Crystal & Space group & Theory & η$_{max}$ of an ideal 0.5 μm thick solar cell (direct transitions only) [%] \\
\hline
olivine-type CaMnGeO$_4$ & - & ML-r2SCAN+U shifted to the HSE06 gap & 0.2 \\
KBrO$_2$ & Cmcm & ML-r2SCAN shifted to the HSE06 gap & 0.4 \\
Li4B3InO8 & R-3m & ML-r2SCAN shifted to the HSE06 gap & 0.0 \\
C10H15N9Ge & P-1 & ML-r2SCAN+rVV10 shifted to the HSE06 gap & 0.0 \\
La$_2$GeTaN$_5$ & Cmc2$_1$ & ML-r2SCAN shifted to the HSE06 gap & 19.0 \\
Mg$_9$In$_{14}$GeS$_{32}$ & R3m & ML-r2SCAN shifted to the HSE06 gap & 15.9 \\
NaTl$_2$CaBr$_5$ & I4/mcm & ML-r2SCAN+rVV10 shifted to the HSE06 gap & 0.2 \\
Cd$_3$Sb$_6$Se$_{10}$S$_8$ & C2/m & ML-r2SCAN shifted to the HSE06 gap & 24.2 \\
Na$_4$SiO$_4$ & P$\bar{1}$ & ML-r2SCAN shifted to the HSE06 gap & 0.0 \\
CuGaAl$_4$Se$_8$ & C2 & ML-r2SCAN shifted to the HSE06 gap & 12.4 \\
CeY$_3$S$_6$ & P2$_1$/m & ML-r2SCAN shifted to the HSE06 gap & 16.0 \\
Ge$_5$H$_{18}$CeClO$_{10}$ & P$\bar{1}$ & ML-r2SCAN+rVV10 shifted to the HSE06 gap & 0.0 \\
Li$_4$GeO$_4$ & P$\bar{1}$ & ML-r2SCAN shifted to the HSE06 gap & 0.0 \\
Cs3PbNi2F9 & P-3m1 & ML-r2SCAN+U shifted to the HSE06 gap & 0.0 \\
Fr$_4$Nb$_2$AlGa$_2$Co$_6$Bi$_3$ & I$\bar{4}$2d & ML-r2SCAN shifted to the HSE06 gap & 23.0 \\
RbSrVF6 & Imma & ML-r2SCAN+U shifted to the HSE06 gap & 0.0 \\
HoSbTe$_3$ & Pnma & ML-r2SCAN+rVV10 shifted to the HSE06 gap & 27.5 \\
tetragonal Y₂TiAlO₈ (yttrium titanium aluminum oxide) & I4̄, No. 82 & ML-r2SCAN shifted to the HSE06 gap & 13.3 \\
RaSnO$_3$ & R$\bar{3}$ & ML-r2SCAN shifted to the HSE06 gap & 0.1 \\
FrHfSe2F & P21/m & ML-r2SCAN+rVV10 shifted to the HSE06 gap & 11.0 \\
BaScLiS$_3$ & P$\bar{1}$ & ML-r2SCAN shifted to the HSE06 gap & 2.9 \\
TiWO$_4$ & P2$_1$3 & ML-r2SCAN shifted to the HSE06 gap & 26.1 \\
GaSbOSe & Aem2 & ML-r2SCAN shifted to the HSE06 gap & 11.0 \\
BaHfWO$_6$ & Cmmm & ML-r2SCAN shifted to the HSE06 gap & 0.0 \\